Provenance: each value below was estimated by a machine-learned model emulating the named method, and none was calculated or measured. Some random noise has been added.

We consider TiN (001) in contact with rock salt-type NaCl (001) across an interface containing 11.6 atoms/nm² of B (remark: this method failed a lab check: a work of adhesion's change between two substrates), for which the ML-r2SCAN+rVV10 work of adhesion (energy per area to part the interface into relaxed surfaces, leaving the impurity where the energy is lower) is 0.44 J/m^2.
The ML-DFT-r2SCAN value of the minimum segregation energy (interface minus semiconductor interior, at the most favourable site) for interstitial N located at the SiGe (001)/LaSi2 boundary (remark: an idealized interface) is -2.6 eV.
In the ML-DFT-HSE06 description of Bi occupying one Se site immediately neighbouring an added Na atom on top of the layer in 1L MoSe2, the pair dissociation energy (energy needed to split the neutral pair into isolated neutral defects) is about 1.7 eV.
The ML-DFT-r2SCAN value of the interfacial dopant segregation energy for an interstitial vanadium atom at the interface of Si (001) with an overlayer of a-HfTiO4 (remark: an idealized interface; a learned potential made the glass) is -0.5 eV.
At the ML-r2SCAN+rVV10 level, the relaxed film-substrate work of separation for the Ca (111)-on-C-terminated tungsten carbide-type WC (0001) interface carrying 6.3 B atoms per square nanometre (remark: this method has passed no lab check, and failed one on pairs that react) is 2.9 J/m^2.
Here the segregation energy (energy change on moving the dopant from inside the semiconductor to its most stable interface site) for an interface between Nb3Ge and Ge (111) containing an interstitial Zn atom (remark: an idealized interface) is given by ML-DFT-r2SCAN as -1.4 eV.
The ML-DFT-r2SCAN result for the segregation energy (best interface site versus semiconductor bulk, negative values favour pile-up) of Mg substituting for Si at the boundary between Si (111) and a film of PdGa (remark: an idealized interface) is -2.9 eV.
In the ML-DFT-r2SCAN description of the Nb5Si3 (relaxed from COD 1528784)/SiGe (001) heterointerface hosting Se substituting for Si (remark: an idealized interface), the dopant segregation energy (best interface site relative to the semiconductor interior, negative if the interface is preferred) is -2.5 eV.
Note that the ML-DFT-r2SCAN best-site segregation energy for an interface between a-HfSiO4 and Si (001) containing the S_i defect (remark: an idealized interface; a learned potential made the glass) is -2.63 eV.
The ML-DFT-HSE06 value of the binding energy (positive if they attract) (between neutral defects) for a vacancy of S next to C on W's site in 2H-WS2 (P63/mmc) is about 1.29 eV.
The ML-DFT-r2SCAN number for the segregation energy (final minus initial energy as the dopant leaves the semiconductor interior for the best interface site) of the BeAu/Si (111) heterointerface hosting the Ge-on-Si substitution (remark: an idealized interface) is 0.3 eV.
Next is the Pb (111)/Pb-terminated tetragonal perovskite-type PbTiO3 (100) junction incorporating 1.12 ML of C (remark: not checked against measurements), where ML-DFT-r2SCAN puts the separation energy per unit area (after relaxation, impurity kept on the side that minimizes the energy) at about 0.2 J/m^2.
Evaluating the interstitial binding energy (relative to the existing neutral cluster and a distant neutral interstitial, positive if bound) for diamond cubic Si (No. 227) containing the Ru interstitial attached to a monovacancy with two Be substituted in its first shell with ML-DFT-HSE06 gives 2.9 eV.
As for the Ga/Ge (001) heterointerface hosting one Cu atom in an interstitial position (remark: an idealized interface), the best-site segregation energy (interface minus semiconductor interior) with ML-DFT-r2SCAN comes out at -2.1 eV.
